Approximate values from a learned model for possibly hypothetical materials (not calculations):

I41/amd YSi2(001)/F-43m InAs(111)A
functional: ML-r2SCAN+rVV10 with HSE06 band edges
remark: this method failed a lab check
Schottky barrier height for electrons: -0.18 eV

P63/mmc Pt2B(0001) on R-3m RbLaS2(10-14), fit 2
functional: ML-r2SCAN+rVV10 with HSE06 band edges
remark: this method failed a lab check
Schottky barrier height for electrons: 1.10 eV

Fm-3m PaN(111)/Pnma SnS(100)
functional: ML-r2SCAN+rVV10 with HSE06 band edges
remark: this method failed a lab check
Schottky barrier height for electrons: 0.16 eV

I4/mcm Hf2Si(101)/R-3m Ge4As2Te7(0001)
functional: ML-r2SCAN+rVV10 with HSE06 band edges
remark: this method failed a lab check
Schottky barrier height for electrons: 0.12 eV

Fm-3m ZrB12(110) on I4/mmm BaO2(001)
functional: ML-r2SCAN+rVV10 with HSE06 band edges
remark: this method failed a lab check
Schottky barrier height for electrons: 2.56 eV

Pbam Ru5Si3(010)/I-42m Cu2ZnSiTe4(001)
functional: ML-r2SCAN+rVV10 with HSE06 band edges
remark: this method failed a lab check
Schottky barrier height for electrons: 0.46 eV

P42/mnm MoO2(100)/Fm-3m Li2Se(111)
functional: ML-r2SCAN+rVV10 with HSE06 band edges
remark: this method failed a lab check
Schottky barrier height for electrons: 3.55 eV

P4/mmm Sr2Nb5O9(001) on Fd-3m Ge(110), fit 2
functional: ML-r2SCAN+rVV10 with HSE06 band edges
remark: this method failed a lab check
Schottky barrier height for electrons: 0.81 eV